# Estimates from a network trained on simulations for known or invented materials (not calculations)

[ML-r²SCAN] tetragonal Hf2Ni9Zn in P4/mmm: volume = 12.1 A^3/atom
[ML-r2SCAN+rVV10] orthorhombic Y2InBi3 in Cmmm: volume = 29.3 A^3/atom
[ML-r²SCAN] tetragonal Ca2YGaSi2Rh in P4/mmm: volume = 22.0 A^3/atom
[ML-r2SCAN+rVV10] RaO in F-43m: volume = 27.5 A^3/atom
[ML-r²SCAN] monoclinic Na3LiMg4Al2(AsO4)6 in Cc: volume = 11.7 A^3/atom
[ML-r²SCAN] orthorhombic SrCuGa3 in Cmcm: volume = 19.6 A^3/atom
[ML-r2SCAN+U] triclinic CsPu2O6 in P-1: volume = 18.6 A^3/atom
[ML-r²SCAN] orthorhombic TiNi4Au in Cmme: volume = 12.2 A^3/atom
[ML-r2SCAN+U+rVV10] monoclinic Ca2MgFe5Cu2O13 in C2/c: volume = 10.8 A^3/atom
[ML-r²SCAN] monoclinic Sr3Ni4Si2 in C2/m: volume = 20.3 A^3/atom
[ML-r²SCAN] orthorhombic La4Ni2Al3 in P21212: volume = 23.8 A^3/atom
[ML-HSE] ScWO4 in Cmmm: volume = 11.6 A^3/atom
[ML-r²SCAN] tetragonal Fe4Co3Zn in P4/mbm: volume = 11.6 A^3/atom
[ML-HSEsol] tetragonal Hf7Ti6Ga4O32 in I-42m: volume = 10.7 A^3/atom
[ML-GGA-PBEsol] orthorhombic HfCoSi in Pnma: volume = 14.0 A^3/atom
[ML-r2SCAN+rVV10] trigonal ScGa3S6 in P-31c: volume = 22.2 A^3/atom